Estimated by a model fitted to DFT

ML-estimated r2SCAN predicts that interstitial Cr in the +2 charge state in BN (space group P63/mmc) (hexagonal) has a migration barrier of 0.46 eV.

ML-predicted HSE06 gives P on the Si site paired with a Na atom at an interstitial site in silicon a complex binding energy, P_Si(+1) + Na_i(+1) + 2 e⁻ → P_Si–Na_i(0) of 0.07 eV.

ML-predicted HSE06 gives a nearest-neighbor pair of a Fe_C substitution and B replacing a C atom in diamond (remark: shallow levels aren't counted) a position of the +1/0 level above the VBM of 1.69 eV.

ML-HSE06 predicts that the Mo_Hf-Ti_Hf pair in m-HfO2 has a charge-neutral pair binding energy of 0.04 eV.

ML-predicted HSE06 predicts that substitutional As on the O sublattice next to As at a Si site in sinoite (Si2N2O) has a binding energy (positive if they attract) (As_O(-1) + As_Si(+1) → As_O–As_Si(0)) of 2.18 eV.

ML-predicted HSE06 gives a nearest-neighbor pair of Li on the Si site and substitutional F on the O sublattice in α-quartz SiO2 (space group P3221) (remark: shallow levels aren't counted) a 0/-1 thermodynamic level (from VBM) of 2.52 eV.

ML-predicted HSE06 predicts that the first-neighbour pair formed by As substituting for Si and one Cu atom in place of a host Si atom in hafnon, HfSiO4 (remark: shallow levels aren't counted) has an energy of the +2/+1 transition above the valence band top of 0.2 eV.

ML-HSE06 gives a Si atom occupying a La site beside a Cd atom occupying an Al site in rhombohedral LaAlO3 (remark: shallow levels aren't counted) a position of the +2/+1 level above the VBM of 0.5 eV.

estimated HSE06 gives As-site C with an adjacent As vacancy [-2] in zinc-blende GaAs an energy barrier for diffusion (excluding formation) of 2.56 eV.

ML-HSE06 gives the F_O-Se_O pair in bixbyite In2O3 a Fermi-level-dependent binding energy at mid-gap of 0.15 eV.

ML-estimated HSE06 gives a nearest-neighbor pair of S substituting for O and C in place of one Al atom in α-Al2O3 (remark: shallow levels aren't counted) an energy of the -3/-5 transition above the valence band top of 7.41 eV.

ML-r2SCAN gives substitutional Mg on the N sublattice diffusing with a N vacancy in WC-type TaN a kinetic barrier to long-range diffusion of 4.65 eV.

ML-r2SCAN predicts that migration of interstitial As in SiC (space group F-43m) (3C, charge -1) has a migration energy of 1.74 eV.

surrogate HSE06 predicts that a nearest-neighbor pair of Zr at an In site and an As_P substitution in cubic InP (space group F-43m) has a binding energy (positive if they attract) (As_P(0) + Zr_In(+1) → As_P–Zr_In(+1)) of 0.01 eV.

ML-r2SCAN predicts that vacancy-mediated As_Al (V_Al partner) in Al (fcc) has a migration barrier of 0.9 eV.

ML-predicted HSE06 predicts that As atom at an interstitial site in charge state +3 in TiO2 (rutile) has a migration enthalpy of 1.31 eV.

estimated HSE06 gives Mo at a site normally held by Zr adjacent to interstitial O in monoclinic ZrO2 (remark: shallow levels aren't counted) a -1/-2 thermodynamic level below the CBM of 1.36 eV.

ML-predicted HSE06 predicts that O occupying one Hf site in the first coordination shell of one Si atom in place of a host Hf atom in Hf0.5Zr0.5O2 in hafnia's polar orthorhombic form, with Hf and Zr in alternate (001) planes has a reaction energy gain for O_Hf(-1) + Si_Hf(0) → O_Hf–Si_Hf(-1) of 0.89 eV.

ML-predicted HSE06 predicts that the Li_W substitutional defect immediately neighbouring C substituting for W in bulk 2H-WS2 (remark: shallow levels aren't counted) has a -2/-3 level, VBM-referenced of 1.14 eV.

ML-predicted r2SCAN predicts that interstitial W atoms in charge state 0 in wurtzite BeO has a migration barrier of 1.82 eV.

ML-estimated HSE06 predicts that a complex of Sn on the Al sublattice and Sr at a site normally held by Al at nearest-neighbour separation in wurtzite AlN (space group P63mc) has a binding energy of the pair in charge state -2 of -0.15 eV.

surrogate HSE06 predicts that As on the In sublattice as a nearest neighbour of Ta occupying one Ga site in In0.5Ga0.5As, with In and Ga in alternate (001) planes (the real alloy is mostly random) has a binding energy of the +1 complex of 0.45 eV.

surrogate HSE06 gives Cr at an interstitial site with substitutional Al on the Ge site as its nearest neighbour in germanium a pair binding energy (Al_Ge(-1) + Cr_i(+2) → Al_Ge–Cr_i(+1)) of 0.88 eV.

surrogate HSE06 predicts that the interstitial Ge atom with charge 0 in zinc-blende CdTe has a rate-limiting migration barrier of 0.59 eV.

estimated HSE06 predicts that B(i) with charge -1 in GaSb (space group F-43m) (zinc-blende) has a rate-limiting migration barrier of 0.79 eV.

ML-predicted HSE06 gives Ni on the Ga sublattice immediately neighbouring one In atom in place of a host Ga atom in hexagonal GaN a binding energy (positive if they attract) (Fermi level at mid-gap) of -0.02 eV.

estimated r2SCAN predicts that migration of interstitial Sb in Si3N4 (space group P63/m) (β-phase, charge 0) has an energy barrier for diffusion (excluding formation) of 0.23 eV.

estimated HSE06 predicts that C atom at an interstitial site in the 0 charge state in GeO2 (space group P3121) (α-quartz) has a diffusion barrier of 2.34 eV.

ML-HSE06 predicts that N occupying one Si site next to a single F interstitial in SiGe, ordered as zinc blende (the real alloy is random) (remark: shallow levels aren't counted) has a transition level above valence band (+1/0) of 0 eV.

ML-HSE06 gives the C interstitial and Zr substituting for Ga side by side in beta-Ga2O3 (space group C2/m) (remark: shallow levels aren't counted) a thermodynamic +2/+1 level above the valence band of 2.73 eV.

ML-predicted HSE06 predicts that interstitial Pd atoms with charge +2 in CaF2 (fluorite-type) has a kinetic barrier to long-range diffusion of 2.13 eV.

ML-HSE06 gives a single Co interstitial paired with Cu at a site normally held by La at nearest-neighbour distance in A-La2O3 (remark: shallow levels aren't counted) a +1/0 level relative to the VBM of 1.94 eV.